Machine-learning estimates, not calculations

Crystal & Functional & Remark & Work of separation [J/m²] \\
\hline
vanadium pentoxide (001) with a Pt$_{3}$Sn(111) overlayer & estimated r2SCAN+rVV10 & this method failed a lab check: a work of adhesion's change between two substrates & 0.84 \\
Pm-3m lanthanum tristannide (100) grown on R-3m sodium yttrium sulfide (0001) & estimated r2SCAN+rVV10 & this method failed a lab check: work of separation & 0.45 \\
P-421c Pd4Se(001) on Fm-3m PmPo(100) & estimated r2SCAN+rVV10 & - & 2.53 \\
P-3m1 silver subfluoride (01-11) grown on Pm-3m ThRh$_{3}$(110) & estimated r2SCAN+rVV10 & - & 2.36 \\
Pm-3n niobium-germanium(100) grown on R-3m antimony telluride (0001) & estimated r2SCAN+rVV10 & this method failed a lab check: work of separation & 2.26 \\
Fd-3m SrPd$_{2}$(100) grown on P-3m1 silicon ditelluride (01-11) & estimated r2SCAN+rVV10 & - & 1.92 \\
P-6m2 molybdenum phosphide (10-11) grown on I4/mmm calcium peroxide (001) & estimated r2SCAN+rVV10 & this method failed a lab check: work of separation & 4.35 \\
Cmcm NiB(111) on Immm LiC(011) & estimated r2SCAN+rVV10 & this method failed a lab check: work of separation & 1.02 \\
P6$_{3}$/mmc osmium(0001) grown on P6$_{3}$/mmc nickel antimonide (10-11) & estimated r2SCAN+rVV10 & - & 3.27 \\
P-3m1 Co$_{2}$AlSi$_{2}$(01-11) grown on Pm-3m ScPt$_{3}$(111) & estimated r2SCAN+rVV10 & - & 3.48 \\
Fm-3m GeTe(110) on Pa-3 PtP2(100) & estimated r2SCAN+rVV10 & - & 0.93 \\
Hf-terminated strontium hafnate (010) with a platinum(111) overlayer & estimated r2SCAN+rVV10 & this method failed a lab check: a work of adhesion's change between two substrates & 1.53 \\
Pmc2$_{1}$ AlInN$_{2}$(100) [wurtzite (11-20)] grown on Fm-3m silver chloride (110) & estimated r2SCAN+rVV10 & - & 1.36 \\
P4/mbm Nb$_{3}$B$_{2}$(110) grown on Fm-3m calcium oxide (100) & estimated r2SCAN+rVV10 & this method failed a lab check: work of separation & 1.37 \\
lead tungstate (101) with an AgMg(110) overlayer & estimated r2SCAN+rVV10 & this method failed a lab check: a work of adhesion's change between two substrates & 0.81 \\
Pm-3m HoTl(111) grown on F-43m aluminum antimonide (110) & estimated r2SCAN+rVV10 & this method failed a lab check: work of separation & 1.48 \\
Cmc2$_{1}$ tungsten diphosphide (010) grown on I4/mcm pentamolybdenum trisilicide (100) & estimated r2SCAN+rVV10 & - & 3.47 \\
P6$_{3}$/mmc titanium(10-11) grown on Pm-3m LuPd(100) & estimated r2SCAN+rVV10 & - & 3.57 \\
Fm-3m thorium monophosphide (100) grown on P4$_{2}$/mnm nickel fluoride (100) & estimated r2SCAN+rVV10 & this method failed a lab check: work of separation & 0.8 \\
P63/mmc Ti3Al(0001) on Cmcm Ta3N5(110) & estimated r2SCAN+rVV10 & this method failed a lab check: work of separation & 3.42 \\
P6/mmm yttrium disilicide (11-20) grown on I4/mcm pentaniobium trisilicide (110) & estimated r2SCAN+rVV10 & - & 3.34 \\
Pnma CaH2(100) on R-3c GaF3(10-14) & estimated r2SCAN+rVV10 & - & 2.02 \\
F-43m HoNiSb(110) on I-42d CuGaS2(110) & estimated r2SCAN+rVV10 & - & 1.32 \\
P6$_{3}$/mmc magnesium(10-11) grown on P4$_{1}$2$_{1}$2 silica(001) & estimated r2SCAN+rVV10 & this method failed a lab check: work of separation & 2.06 \\
I4/mmm Bi2O2Se(112) on I4/mmm Sr4P2O(110) & estimated r2SCAN+rVV10 & - & 1.04 \\
P63/mmc Zn(0001) on F-43m BeTe(111)A & estimated r2SCAN+rVV10 & this method failed a lab check: work of separation & 0.48 \\
P-62m Yb$_{3}$Si$_{5}$(10-11) grown on P6$_{3}$mc cadmium selenide (11-20) & estimated r2SCAN+rVV10 & this method failed a lab check: work of separation & 1.21 \\
Pm-3m HoHg(110) grown on F-43m TaRuSb(110) & estimated r2SCAN+rVV10 & this method failed a lab check: work of separation & 2.79 \\
P6$_{3}$/mcm pentatitanium trisilicide (10-10) grown on Pm-3m ErMg(100) & estimated r2SCAN+rVV10 & - & 2.92 \\
P6/mmm CoSn(20-21) grown on R-3m LiPb(10-11) & estimated r2SCAN+rVV10 & - & 1.41 \\
P6/mmm YCu5(10-10) on Fm-3m Co2MnGe(100) & estimated r2SCAN+rVV10 & - & 3.82 \\
P6$_{3}$/mmc nickel arsenide (10-10) grown on Fm-3m yttrium phosphide (100) & estimated r2SCAN+rVV10 & - & 0.94 \\